Surrogate-model predictions

With ML-estimated r2SCAN+rVV10, we obtain for palladium (111) deposited on YbPd (110) a W_sep of 3.44 J m⁻².

With ML-estimated r2SCAN+rVV10, we obtain for AgLaOS (001) deposited on cubic germanium telluride (110) a W_sep of 1.04 J m⁻².

Calculations on cobalt aluminide (100) deposited on indium phosphide (110) with ML-estimated r2SCAN+rVV10 (remark: this method failed a lab check: work of separation) yield a W_sep of 3.78 J m⁻².

Calculations on terbium (0001) deposited on yttrium fluoride (010) with ML-estimated r2SCAN+rVV10 (remark: this method failed a lab check: work of separation) yield a W_sep of 0.9 J m⁻².